Predictions of a model fitted to DFT (not simulated directly):

[ML-DFT (r2SCAN)] intermetallic Mo3Fe8Sn (P3m1, trigonal): shear modulus = 83 GPa
[ML-DFT (r2SCAN)] strontium copper sulfide (SrCu2S2) (P-3m1, trigonal): shear modulus = 34.8 GPa
[ML-DFT (r2SCAN)] PaSi3Os2Cl3 (Pnma, orthorhombic): shear modulus = 32.7 GPa
[ML-DFT (r2SCAN)] K2ThTe4PIr3 (P1, triclinic): shear modulus = 19.3 GPa
[ML-r²SCAN+U] nickel cobalt molybdenum oxide (Ni2CoMoO6) (R3, rhombohedral): shear modulus = 70 GPa
[ML-r²SCAN+rVV10] Th3P4-type Th3Sb4: shear modulus = 46.6 GPa
[ML-DFT (r2SCAN)] Li3Ho9NbSb3O24 (P-1, triclinic): shear modulus = 66 GPa
[ML-DFT (r2SCAN)] TaFeO2 (P2/c): shear modulus = 69 GPa
[ML-DFT (r2SCAN)] CaLaAl2Ga4Ru2 (R3m, rhombohedral): shear modulus = 51 GPa
[ML-DFT (r2SCAN)] Al5ZnCoIr6Rh2 (P1, triclinic): shear modulus = 119 GPa
[ML-DFT (r2SCAN)] Sc6Sn2CO (Fm-3m, cubic): shear modulus = 74 GPa
[ML-DFT (r2SCAN)] titanium cobalt germanide (Ti6CoGe2) (P-62m, hexagonal): shear modulus = 76 GPa